Estimates for ideal, clean interfaces

ML-estimated r2SCAN+rVV10 predicts that ZrTe2(0001) deposited on ZrNi3(0001) has a work of separation per unit area of 1.51 J/m^2.
ML-estimated r2SCAN+rVV10 gives NaCl(100) deposited on Pr2O2Se(01-11) a work of separation per unit area of 0.52 J/m^2.
ML-estimated r2SCAN+rVV10 gives Mo3Si(110) deposited on BaZrO3(110) (remark: this method failed a lab check: work of separation) a work of separation per unit area of 1.94 J/m^2.
ML-estimated r2SCAN+rVV10 gives PtAl(111) deposited on Rh2P(111) a work of separation per unit area of 3.41 J/m^2.
ML-estimated r2SCAN+rVV10 predicts that SrAl4O7(001) deposited on ScPtSb(110) has a work of separation per unit area of 1.88 J/m^2.
ML-estimated r2SCAN+rVV10 gives Fe3O4(110) deposited on TlBiS2(10-14) (remark: this method failed a lab check: work of separation) a work of separation per unit area of 1.02 J/m^2.
ML-estimated r2SCAN+rVV10 gives Cmcm ScGe(010) on Fm-3m Au(110) a work of separation per unit area of 2.78 J/m^2.
ML-estimated r2SCAN+rVV10 gives Ca(111) on W2C(101) (ζ-Fe2N structure) (remark: this method has passed no lab check, and failed one on pairs that react) an interface separation energy of 2.48 J/m^2.
ML-estimated r2SCAN+rVV10 predicts that Pa-3 PdSb2(111) on Cmce KO(111) (remark: this method failed a lab check: work of separation) has a work of separation per unit area of 0.59 J/m^2.
ML-estimated r2SCAN+rVV10 predicts that TaIr3(100) deposited on Cu3VS4(100) (remark: this method failed a lab check: work of separation) has a work of separation per unit area of 2.08 J/m^2.
ML-estimated r2SCAN+rVV10 gives CaPdF6(11-20) deposited on Ba3V2O8(0001) a work of separation per unit area of 0.5 J/m^2.
ML-estimated r2SCAN+rVV10 predicts that YNi2(110) deposited on V2GaC(10-10) has a work of separation per unit area of 2.66 J/m^2.